Approximate values from a learned model (not calculations)

ML-r2SCAN, from the Fermi surface run on BaOs4Al12 in Im-3 finished: average plasma frequency = 2.95 eV
ML-r²SCAN run on TaSbO4 in Pc finished: B_0 = 84 GPa
ML-r2SCAN+rVV10 run on film of CuPd(110) on Mn5Si3-structured pentatitanium trisilicide (10−10) (remark: this method failed a lab check) finished: ideal work of separation = 4.05 J m⁻²
ML-HSE run on WO3 in P-1, N atom occupying an O lattice site (NO) (remark: further charges may be stable) finished: donor level (+/0) above E_v = 1.14 eV